# Output of a DFT surrogate for real and hypothetical materials

Within ML-r2SCAN, Ta₀.₈₅Sr₀.₀₇B₀.₀₅Ni₀.₀₃ metallic glass (remark: a learned potential made the glass) is found to have a mass density of 14.1 g/cm^3. The (210) facet of zirconium monosilicide (ZrSi) in Pnma, no. 62 was studied in ML-r2SCAN, where its γ_surf equals 1.6 J/m2. TiNi₂Ga/Ge(001) was studied in ML-r2SCAN with HSE06 band edges (remark: this method failed a lab check), where its electron barrier height equals 0.4 eV. Within ML-r2SCAN, Rh₆NiMn in Cm, no. 8 is found to have a predicted bandgap energy of 0.0 eV. Within an ML model of the study of a defect (r2SCAN+rVV10, against HSE06's band edges, with one trapped carrier's self-interaction removed), Laᵢ in W₂Ta₂O₁₁ in R-3m, no. 166 (remark: further charges may be stable) is found to have a ΔHf of the defect at EF = E_VBM + Eg/2 in its most favorable growth limit of -1.7 eV. the V₂BS₂ bilayer was studied in ML-r2SCAN+rVV10 (remark: this method failed a lab check), where its reversible work of separation per unit interface area equals 0.39 J/m2. Sn₅HfCa₃ in P-62m, no. 189 was studied in ML-r2SCAN, where its unscreened plasma frequency equals 3.4 eV. Tl2HfSeS2 in P21/m was studied in ML-r2SCAN, where its electronic contribution to the dielectric constant equals 9. NiBiO₄F in C2/m, no. 12 was studied in ML-r2SCAN, where its effective mass of holes equals 3.1 m0. V₂MgCaO₄ in R-3m, no. 166 was studied in ML-r2SCAN+U, where its formation energy equals -2.6 eV/atom. The (100) facet of Rh₂Ir₄MoFe₃Mn₂ in F-43m, no. 216 was studied in ML-PBEsol, where its γ_surf equals 3.0 J/m2. Within ML-r2SCAN, crystalline W3Ca on amorphous ZrO2 with 4.5 O/nm² between them (remark: a learned potential made the glass; this method failed a lab check) is found to have an effective workfunction Φ_eff of 3.6 eV. Within ML-r2SCAN, Au₄Pt₅Sm₆O₂₂ in P2₁, no. 4 is found to have a high-frequency dielectric constant ε∞ (r2SCAN) of 7.4. amorphous Si62Mg38 oxynitride with 44% N was studied in ML-r2SCAN with HSE06's shift (remark: a learned potential made the glass; this method failed a lab check), where its predicted Tauc optical gap equals 5.0 eV. the ThTe₂ bilayer was studied in ML-r2SCAN+rVV10 (remark: this method failed a lab check), where its reversible work of separation per unit interface area equals 0.26 J/m2. Within ML-HSE06, Y₄Sr₃Se₈ in C2/m, no. 12 is found to have a predicted bandgap energy of 0.0 eV.